Machine-learning estimates, not calculations

We ran ML-estimated r²SCAN+rVV10 on P6/mmm CoSn(0001) on P6/mmm SrPd5(0001) and found that its work of separation per unit area is 3.87 J/m².

We ran ML-estimated r²SCAN+rVV10 on anti-ThCr2Si2-type Gd2BiO2 (001) with a L12 VIr3 (111) overlayer and found that its work of separation per unit area is 3.51 J/m².